formula	symmetry	functional	result
InMg2LaO6	R3	ML-HSE06	refractive index (RI) 1.96
Sn3NbTe8	R-3m	ML-r²SCAN+rVV10	44 component of the elastic stiffness tensor in Voigt notation 7.4 GPa